Estimates for ideal, clean interfaces

surrogate r²SCAN+rVV10 run on delafossite-type PdCoO2(01−11) with a Na(110) overlayer (remark: this method has passed no lab check, and failed one on pairs that react) finished: work of separation W_sep = 1.86 J m-2